Estimates, from a fitted model

Each compound, then its ML-estimated bulk modulus [gigapascals]
GaO2 is 193
Ba2.9Ni0.1MoNbO8.5 is 77
Cu(BrO₃)₂ is 23.2
TiFeCo0.25Sb0.4As0.6 is 143
hafnium tetraboride is 254
NbGe is 171
Nb2AlSn is 138
LuZn₂O₄ [R-3m] is 148
F is 4.01
NdFeAsO0.8F0.2 is 97
MgTeO4 is 154
V₀.₈₂₄₅W₀.₁₄₅₅Sb₂ [I4/mcm] is 89
Ta₀.₃₅Ru₀.₆₅PbO₃ is 133
Gd₄Zn₅Ge₀.₄₈P₅.₅₂ is 78
ZnS₆O₁₃ is 19.2
Cs2V6HgO17 is 47.8
Al2Te2AsO10 is 57
In₁.₆Fe₀.₄O₃ is 190
Eu₀.₉₆La₀.₀₄ is 12.0
ClO₃ is 10.4
LaDy₃CS₇ is 79
TlO₂ is 146
Ta₅Se₂ is 89
SrN1.94Br0.06O6 is 34.0
SmBi₁.₉Eu₀.₁BrO₄ [P4/mmm] is 74
PdCl4 is 15.7
K4MoBi2 [I4/mcm] is 16.7
nickel stannate is 185
CaPrSb is 48.3
NaZn [Pm-3m] is 20.8
CeAs2Rh2C is 131
SrFe4O7 is 136